{"compound": "Cs4B9Se9", "space_group": "Pmm2, orthorhombic", "method": "ML-r2SCAN+SOC", "conduction spin splitting coefficient α [eV Å]": 0.0721}